Machine-learning estimates, not calculations

Task: estimate the ML-r2SCAN+rVV10 result for the interface between Zn(0001) and ZrO2(100) (polar orthorhombic hafnia type) (remark: this method failed a lab check: a work of adhesion's change between two substrates).
Answer: separation work 0.57 J/m²

Q: What does ML-r2SCAN+rVV10 give for R-3m KErS2(10-14) on Pm-3m BaSnO3(100)?
A: The ideal work of separation (W_sep) is 1.68 J/m².